Estimates from a network trained on simulations (not calculations).

Cu3Ni(OH)6I2 (R-3m, rhombohedral) / ML-r2SCAN+U+rVV10 / K0: 48.3 GPa
Mg4SnB2 (C2/m) / ML-DFT-r2SCAN / modulus of elasticity in shear: 35.9 GPa